{"formula": "NaTe", "sg": "I4/mcm", "xc": "ML-r2SCAN+rVV10", "F_vib(100 K) [meV per atom]": 10.3}
{"formula": "As₄HfNi₃PdV₂", "sg": "Pm", "xc": "ML-r²SCAN", "F_vib(100 K) [meV per atom]": 30.5}
{"formula": "ordered AgGaTe₀.₅Se₁.₅", "sg": "Pm", "xc": "ML-r2SCAN+rVV10", "F_vib(100 K) [meV per atom]": 15.3}
{"formula": "HfNTa", "sg": "P3̄m1", "xc": "ML-r²SCAN", "F_vib(100 K) [meV per atom]": 47.1}
{"formula": "NaLuO2", "sg": "P21/c", "xc": "ML-r²SCAN", "F_vib(100 K) [meV per atom]": 50.9}
{"formula": "FeGeS₄Sr₂", "sg": "Pmn2₁", "xc": "ML-r²SCAN", "F_vib(100 K) [meV per atom]": 28.2}
{"formula": "Bi₄H₆O₆S₂", "sg": "P2₁/c", "xc": "ML-r2SCAN+rVV10", "F_vib(100 K) [meV per atom]": 126.6}
{"formula": "FeH₁₂K₂O₈P₁₂", "sg": "R3̄", "xc": "ML-r2SCAN+rVV10", "F_vib(100 K) [meV per atom]": 136.8}
{"formula": "Ba₂O₂S₂Sn", "sg": "C2/m", "xc": "ML-r²SCAN", "F_vib(100 K) [meV per atom]": 34.7}
{"formula": "F₆MnZr", "sg": "R3̄", "xc": "ML-r2SCAN+U", "F_vib(100 K) [meV per atom]": 43.9}
{"formula": "W3In", "sg": "P63/mmc", "xc": "ML-r²SCAN", "F_vib(100 K) [meV per atom]": 22.7}
{"formula": "YInSe3", "sg": "P21/m", "xc": "ML-r2SCAN+rVV10", "F_vib(100 K) [meV per atom]": 17.1}
{"formula": "Ca5S4Se", "sg": "Immm", "xc": "ML-r2SCAN+rVV10", "F_vib(100 K) [meV per atom]": 33.3}
{"formula": "GdPdBi", "sg": "F-43m", "xc": "ML-r²SCAN", "F_vib(100 K) [meV per atom]": 11.4}
{"formula": "HfHgSe₄Y", "sg": "Imma", "xc": "ML-r²SCAN", "F_vib(100 K) [meV per atom]": 14.4}
{"formula": "GeMnS₁₆Si₂Y₆", "sg": "P1", "xc": "ML-r²SCAN", "F_vib(100 K) [meV per atom]": 39.7}